Properties predicted by machine learning for materials that may not exist:

ML-r2SCAN gives Ca<sub>2</sub>Pd<sub>3</sub>O<sub>8</sub> (space group C2/m, monoclinic) (at 300 K) a monoisotopic lattice thermal conductivity of 18.1 W/(m K).

ML-r2SCAN predicts that Zn3WN4 (space group Pmn21) (at 300 K) has a monoisotopic lattice thermal conductivity of 40 W/(m K).

ML-r2SCAN gives Mg<sub>3</sub>Te<sub>2</sub>O (space group P1, triclinic) (at 300 K) a monoisotopic lattice thermal conductivity of 3.5 W/(m K).

ML-r2SCAN predicts that B<sub>2</sub>(CN<sub>2</sub>)<sub>3</sub> (space group R-3c, rhombohedral) has a lattice contribution to the thermal conductivity at room temperature (directional average, single isotope per element, r2SCAN + BTE) of 5.3 W/(m K).